{"formula": "Li19Cl24N4O2", "sg": "P1", "xc": "ML-r2SCAN+rVV10", "hole mass [m_e]": 15}